- NPS [R3̄m]: ML-r2SCAN+rVV10 electron effective mass m* 0.85 m_e
- B₆Mn₆O₃₂Te₅ [P1]: ML-r2SCAN+U electron effective mass m* 4.5 m_e
- CaCeCuSe₃ [P2₁/m]: ML-r2SCAN+rVV10 electron effective mass m* 0.68 m_e
- Li₁₆N₈OTa₂ [R3̄]: ML-r²SCAN electron effective mass m* 0.97 m_e
- BaCrF₇Zn [P2₁/c]: ML-r2SCAN+U electron effective mass m* 12.5 m_e
- Na2MgZrSe4 [P2/m]: ML-r2SCAN+rVV10 electron effective mass m* 0.55 m_e
- Fe₂Mn₃N₆O₂₄Ti [P1]: ML-r2SCAN+U electron effective mass m* 6.3 m_e
- C₈H₈Cl₂N₄Pd [P1̄]: ML-r2SCAN+rVV10 electron effective mass m* 5.3 m_e
- CuScS2 [P2/m]: ML-r²SCAN electron effective mass m* 0.65 m_e
- NpO₆PuSr₂ [P2₁/c]: ML-r2SCAN+U electron effective mass m* 8.0 m_e
- C₈H₄I₂N₂ [C2/c]: ML-r2SCAN+rVV10 electron effective mass m* 3.5 m_e
- As₂Ge₃Te₆ [P6₃mc]: ML-r²SCAN electron effective mass m* 0.253 m_e
- BiRb₃Te₃ [P3̄]: ML-r2SCAN+rVV10 electron effective mass m* 1.19 m_e
- AsBi₂O₈Sb [P1̄]: ML-r²SCAN electron effective mass m* 0.69 m_e
- Ruddlesden–Popper NaO₄PrTi: ML-r²SCAN electron effective mass m* 0.87 m_e
- Cl₈Cs₂PbPd [P1̄]: ML-r2SCAN+rVV10 electron effective mass m* 3.9 m_e
- C₃H₁₀BaNO₉P₃ [P1̄]: ML-r2SCAN+rVV10 electron effective mass m* 0.78 m_e
- CePu₂Rb₃S₆ [C2/m]: ML-r2SCAN+rVV10 electron effective mass m* 17.8 m_e
- Li₆O₇Pb₂ [P1̄]: ML-r²SCAN electron effective mass m* 0.48 m_e
- C14H14AgN5O3 [P2/c]: ML-r2SCAN+rVV10 electron effective mass m* 4.9 m_e
- Hg₂LiPS₄ [Pmn2₁]: ML-r2SCAN+rVV10, without spin-orbit coupling, over all directions electron effective mass m* 0.33 m_e
- Cl₄MnRbTl [P2₁/m]: ML-r2SCAN+U+rVV10 electron effective mass m* 1.15 m_e
- BrCe₂ITe₂ [C2/c]: ML-r2SCAN+rVV10 electron effective mass m* 15.3 m_e
- AlGaGeO5 [P1]: ML-r²SCAN electron effective mass m* 0.35 m_e